Estimates for ideal, clean interfaces

ML-predicted r2SCAN+rVV10 gives I4/mmm Sr2TiO4(001) on Ibam SiSe2(010) a W_sep of 0.3 J/m².

ML-predicted r2SCAN+rVV10 predicts that Ga (010)/PtSi (011) (remark: this method has passed no lab check, and failed one on pairs that react) has a W_sep of 2.1 J/m².

ML-predicted r2SCAN+rVV10 predicts that HoMg (100) with a TaNi2 (001) overlayer has a W_sep of 3.6 J/m².

ML-predicted r2SCAN+rVV10 gives Si (110) with a PdSb2 (110) overlayer (remark: this method failed a lab check: work of separation) a W_sep of 2.3 J/m².